Estimates for ideal, clean interfaces

ML-predicted r2SCAN+rVV10 run on Au(100)/HoTl(110) stack finished: work of separation = 2.8 J/m²
ML-predicted r2SCAN+rVV10 run on PrB6(111)/V3Ge(111) stack finished: work of separation = 3.2 J/m²
ML-predicted r2SCAN+rVV10 run on TmIn3(100)/PrPt2(110) stack finished: work of separation = 2.9 J/m²
ML-predicted r2SCAN+rVV10 run on Y5Si3(0001)/cubic GeTe(111) stack (remark: this method failed a lab check: work of separation) finished: work of separation = 2.4 J/m²
ML-predicted r2SCAN+rVV10 run on Pm-3m TmTl(110) on P42/mnm RuO2(100) finished: work of separation = 3.8 J/m²
ML-predicted r2SCAN+rVV10 run on ferroelectric orthorhombic HfO2(100)/SrO2(001) stack finished: work of separation = 1.2 J/m²
ML-predicted r2SCAN+rVV10 run on TaRu(101)/NiAl(110) stack finished: work of separation = 4.2 J/m²
ML-predicted r2SCAN+rVV10 run on Ti3O(0001)/Mo2GaC(0001) stack finished: work of separation = 5.7 J/m²
ML-predicted r2SCAN+rVV10 run on Ta2C(0001)/RuO2(101) stack finished: work of separation = 5.2 J/m²
ML-predicted r2SCAN+rVV10 run on TiAlN2(001) [rock salt (100)]/OsP2(101) stack (remark: this method failed a lab check: work of separation) finished: work of separation = 2.6 J/m²
ML-predicted r2SCAN+rVV10 run on TbN(100)/SrTe(100) stack finished: work of separation = 0.5 J/m²
ML-predicted r2SCAN+rVV10 run on Zr3Al3C5(0001)/CoGa3(111) stack finished: work of separation = 2.3 J/m²
ML-predicted r2SCAN+rVV10 run on WN(10-10)/Nb2O5(100) stack (remark: this method failed a lab check: work of separation) finished: work of separation = 1 J/m²
ML-predicted r2SCAN+rVV10 run on Fe(110)/Mo-terminated Mo3Si(110) (A15 type) (remark: this method has passed no lab check, and failed one on pairs that react) finished: work of separation = 5.3 J/m²
ML-predicted r2SCAN+rVV10 run on WC(10-10)/ErSb(100) stack finished: work of separation = 2.1 J/m²
ML-predicted r2SCAN+rVV10 run on Fd-3m NdPt2(100) on Pm-3n Mo3Ge(100) finished: work of separation = 3.6 J/m²
ML-predicted r2SCAN+rVV10 run on RbHoS2(0001)/CuInSe2(101) stack finished: work of separation = 0.2 J/m²
ML-predicted r2SCAN+rVV10 run on Li2Te(111)/Sb2S3(100) stack finished: work of separation = 0.3 J/m²
ML-predicted r2SCAN+rVV10 run on Ru2B3(10-12)/TiO2(100) [P42/mnm] stack (remark: this method failed a lab check: work of separation) finished: work of separation = 1.7 J/m²
ML-predicted r2SCAN+rVV10 run on Ni3Sn4(001)/MnPd(001) stack finished: work of separation = 3.5 J/m²
ML-predicted r2SCAN+rVV10 run on TiAl(101)/GdSb(100) stack finished: work of separation = 2.1 J/m²
ML-predicted r2SCAN+rVV10 run on ThIr5(10-10)/Ta3B2(111) stack finished: work of separation = 6.1 J/m²
ML-predicted r2SCAN+rVV10 run on P63/mmc Ru(10-11) on F-43m BeS(110) (remark: this method failed a lab check: work of separation) finished: work of separation = 2 J/m²
ML-predicted r2SCAN+rVV10 run on NdCd(110)/rhombohedral BaTiO3(11-20) stack (remark: this method failed a lab check: work of separation) finished: work of separation = 2.2 J/m²
ML-predicted r2SCAN+rVV10 run on SrGa2Te4(010)/trigonal La2O3(0001) stack finished: work of separation = 0.6 J/m²
ML-predicted r2SCAN+rVV10 run on Fm-3m LaBi(100) on Pm-3m BaNbO3(100) finished: work of separation = 1 J/m²
ML-predicted r2SCAN+rVV10 run on InTe(111)/NbGe2(0001) stack finished: work of separation = 1.5 J/m²
ML-predicted r2SCAN+rVV10 run on Cu3Ge(100)/Rb2O(110) stack (remark: this method failed a lab check: work of separation) finished: work of separation = 1 J/m²
ML-predicted r2SCAN+rVV10 run on AgLaOS(102)/BaTiF6(11-20) stack finished: work of separation = 0.7 J/m²
ML-predicted r2SCAN+rVV10 run on Fd-3m ZnAl2O4(110) on F-43m AlAs(110) finished: work of separation = 1.7 J/m²
ML-predicted r2SCAN+rVV10 run on BiOI(001)/Cs2S3(110) stack finished: work of separation = 0.2 J/m²
ML-predicted r2SCAN+rVV10 run on I4/mmm WSi2(110) on Pm-3m TlCl(100) (remark: this method failed a lab check: work of separation) finished: work of separation = 0.9 J/m²